# Machine-learning estimates for known or invented materials (not first-principles results)

[ML-DFT (r2SCAN)] Cs3Na3HfMo2O9 in P-1, at 300 K: isotopically pure lattice thermal conductivity = 1.62 W/mK
[ML-DFT (r2SCAN)] AcCsGeO4 in P2_12_12_1, temperature: 300: directionally averaged lattice thermal conductivity κl at 300 K for a monoisotopic composition (Peierls–Boltzmann equation, r2SCAN) = 1.25 W/mK
[ML-DFT (r2SCAN)] Ca6N2Te3 in R-3c: directionally averaged lattice thermal conductivity κl at 300 K for a monoisotopic composition (Peierls–Boltzmann equation, r2SCAN) = 2.41 W/mK
[ML-r²SCAN+rVV10] Hf2ZrO6 in Pca21, temperature: 300: directionally averaged lattice thermal conductivity κl at 300 K for a monoisotopic composition (Peierls–Boltzmann equation, r2SCAN) = 8.2 W/mK